Calculated results with some random noise added

zinc oxide (ZnO), (Ag_Zn + Mg_Zn) complex by approximate HSE06 hybrid DFT → pairing energy (positive if bound) for Ag_Zn (q = +1) + Mg_Zn (q = 0) -> (Ag_Zn–Mg_Zn) (q = +1) 0.07 eV
hafnium oxide (HfO2) (Pca21), (C_O + Zr_Hf) complex by approximate HSE06 hybrid DFT → pairing energy (positive if bound) for EF at midgap 0.1 eV
4H-SiC (P63mc), (Al_Si + Cl_C) complex by approximate HSE06 hybrid DFT → pairing energy (positive if bound) for Al_Si (q = -1) + Cl_C (q = 0) -> (Al_Si–Cl_C) (q = -1) 0.53 eV
beta-Ga2O3 (C2/m), (Fe_Ga + S_O) complex by approximate HSE06 hybrid DFT → pairing energy (positive if bound) for EF at the CBM 0.41 eV